Estimates from a network trained on simulations for known or invented materials (not simulated directly)

Calculations on the (101) facet of barium titanium nitride (BaTiN₂) (space group P4/nmm, tetragonal) with ML-DFT-PBEsol yield an ionization potential of 2.89 eV.
With ML-DFT-r2SCAN, we obtain for the (10-10) facet of strontium aluminum niobium oxide (Sr₂AlNbO₆) (space group P6₃mc, hexagonal) an ionization potential of 5.08 eV.
With ML-r2SCAN+rVV10, we obtain for the (112) facet of lithium thallium gallium oxide (Li₃TlGa₂O₆) (space group Pmc2₁, orthorhombic) an ionization potential of 6.06 eV.
Calculations on the (100) facet of Na-Ba-Bi compound NaBaBi (space group Pnma, orthorhombic) with ML-r2SCAN+rVV10 yield an ionization potential of 2.40 eV.
Calculations on the (31-1) facet of lithium lutetium yttrium telluride (Li₂LuYTe₄) (space group P2/m, monoclinic) with ML-r2SCAN+rVV10 yield an ionization potential of 5.11 eV.
With ML-DFT-r2SCAN, we obtain for the (110) facet of barium calcium titanium oxide (BaCaTi₂O₆) (space group P4/mmm, tetragonal) an ionization potential of 6.19 eV.
With ML-DFT-r2SCAN, we obtain for the (10-12) facet of indium β-alumina (InAl₁₁O₁₇) an ionization potential of 5.15 eV.
With ML-r2SCAN+rVV10, we obtain for the (11-20) facet of Mg₂GeAs₂ (space group P-3m1, trigonal) an ionization potential of 4.28 eV.
Calculations on the (010) facet of rhodium barium chloride (RhBaCl₅) (space group Cmc2₁, orthorhombic) with ML-DFT-r2SCAN yield an ionization potential of 6.86 eV.
With ML-r2SCAN+rVV10, we obtain for the (110) facet of BaGeS₂ (space group Pmc2₁, orthorhombic) an ionization potential of 3.92 eV.
Calculations on the (100) surface of SrCaBr2Cl2 (space group Pa-3) with ML-DFT-r2SCAN yield an ionization potential of 7.25 eV.
With ML-DFT-r2SCAN, we obtain for the (110) facet of barium silver indium oxide (Ba₂AgInO₄) (space group P4/mmm, tetragonal) an ionization potential of 5.03 eV.
With ML-DFT-r2SCAN, we obtain for the (110) facet of rubidium strontium tantalum oxide (Rb₃Sr₂TaO₆) (space group C2/m, monoclinic) an ionization potential of 2.77 eV.
Calculations on the (21-31) facet of lanthanum bismuth sulfide (La₃BiS₆) (space group R-3, rhombohedral) with ML-DFT-r2SCAN yield an ionization potential of 5.19 eV.
With ML-r2SCAN+U+rVV10, we obtain for the (010) facet of lithium tantalum oxide (Li₂Ta₄O₁₁) (space group C2/m, monoclinic) an ionization potential of 7.30 eV.
With ML-r2SCAN+rVV10, we obtain for the (111) facet of barium ruthenium sulfide (Ba₃RuS₆) (space group P2₁/c, monoclinic) an ionization potential of 4.49 eV.
Calculations on the (0001) surface of Pb3CaSe4 (space group R-3m) with ML-r2SCAN+rVV10 yield an ionization potential of 4.77 eV.
With ML-r2SCAN+rVV10, we obtain for the (102) surface of Be2AsP (space group P212121) an ionization potential of 5.01 eV.
With ML-DFT-r2SCAN, we obtain for the (112) facet of cesium cadmium indium phosphide (CsCdIn₂P₃) (space group P4₂/mmc, tetragonal) an ionization potential of 4.35 eV.
Calculations on the (211) facet of barium cadmium sulfide (BaCdS₂) (space group Pnma, orthorhombic) with ML-r2SCAN+rVV10 yield an ionization potential of 5.01 eV.
With ML-DFT-r2SCAN, we obtain for the (001) surface of CuAl3Sb2Bi2 (space group P-4m2) an ionization potential of 4.75 eV.
With ML-DFT-r2SCAN, we obtain for the (010) facet of cadmium beryllium sulfide (CdBeS₂) (space group P1, triclinic) an ionization potential of 6.44 eV.
With ML-DFT-r2SCAN, we obtain for the (011) facet of HgAlSiO₄(OH) (space group Pnma, orthorhombic) an ionization potential of 7.02 eV.
Calculations on the (001) facet of zinc telluride (ZnTe) (space group Pbca, orthorhombic) with ML-r2SCAN+rVV10 yield an ionization potential of 5.47 eV.
With ML-DFT-r2SCAN, we obtain for the (101) facet of double perovskite Sr₂CuTeO₆ an ionization potential of 4.92 eV.
Calculations on the (102) surface of Sr3Pb8Sc(AsO4)8 (space group P-1) with ML-DFT-r2SCAN yield an ionization potential of 5.54 eV.
Calculations on the (110) surface of Zn27SeTe26 (space group F-43m) with ML-DFT-r2SCAN yield an ionization potential of 5.43 eV.
Calculations on the (010) facet of Sr₄Ti₇Te₂O₂₃ (space group Cm, monoclinic) with ML-DFT-r2SCAN yield an ionization potential of 5.33 eV.
With ML-DFT-r2SCAN, we obtain for the (0001) surface of K2Mg2Si2O7 (space group P-31m) an ionization potential of 4.29 eV.
With ML-DFT-r2SCAN, we obtain for the (100) facet of Nd₂Nb₂Tl₂TeO₁₂ (space group P2₁/c, monoclinic) (remark: 4f levels left out) an ionization potential of 5.98 eV.
With ML-DFT-r2SCAN, we obtain for the (21-34) facet of YAlTeAs₆WO₂₄ (space group R-3, rhombohedral) an ionization potential of 7.17 eV.